A fitted model's guesses for known or invented materials (not simulated directly).

Ir(001)/C-terminated ζ-Fe2N-type W₂C(110) interface by ML-r2SCAN+rVV10 (remark: this method failed a lab check) → work of separation 4.46 J/m²
AgMg(110)/In₂O₃(0001) (corundum type) interface by ML-r2SCAN+rVV10 (remark: this method failed a lab check) → work of separation 1.82 J/m²
Hf(0001) on TiAl-ended Ti3AlN(111) (antiperovskite structure) by ML-r2SCAN+rVV10 (remark: this method failed a lab check) → work of separation 4.24 J/m²
Bi(0001)/valentinite-type Sb₂O₃(100) interface by ML-r2SCAN+rVV10 (remark: this method failed a lab check) → work of separation 0.19 J/m²
CuZn(110)/rock salt-type NbC(110) interface by ML-r2SCAN+rVV10 (remark: this method failed a lab check) → work of separation 3.26 J/m²
NiAl(110)/delafossite-type PdCoO₂(011̄2) interface by ML-r2SCAN+rVV10 (remark: this method failed a lab check) → work of separation 2.38 J/m²
Zn(0001)/scheelite-type SrMoO₄(112) interface by ML-r2SCAN+rVV10 (remark: this method failed a lab check) → work of separation 0.46 J/m²
Ti(0001)/B-terminated aluminium diboride-type AlB₂(0001) interface by ML-r2SCAN+rVV10 (remark: this method failed a lab check) → work of separation 5.97 J/m²
Pd(111)/MnP-type PtSi(111) interface by ML-r2SCAN+rVV10 (remark: this method failed a lab check) → work of separation 3.60 J/m²
Au(001) on ThO2(111) (fluorite structure) by ML-r2SCAN+rVV10 (remark: this method failed a lab check) → work of separation 0.84 J/m²
Sn(100) on TaB(101) (CrB structure) by ML-r2SCAN+rVV10 (remark: this method failed a lab check) → work of separation 2.34 J/m²
Cu(111)/ZrO₂(210) (polar orthorhombic hafnia type) interface by ML-r2SCAN+rVV10 (remark: this method failed a lab check) → work of separation 1.08 J/m²
Ni(001) on NiSi2(111) (fluorite structure) by ML-r2SCAN+rVV10 (remark: this method failed a lab check) → work of separation 4.01 J/m²
RuAl(110)/orthorhombic perovskite-type YAlO₃(010) interface by ML-r2SCAN+rVV10 (remark: this method failed a lab check) → work of separation 2.22 J/m²
AgMg(110) on NaTaO3(001) (orthorhombic perovskite structure) by ML-r2SCAN+rVV10 (remark: this method failed a lab check) → work of separation 1.02 J/m²
Mg(0001)/Ti-terminated tetragonal perovskite-type PbTiO₃(100) interface by ML-r2SCAN+rVV10 (remark: this method failed a lab check) → work of separation 1.20 J/m²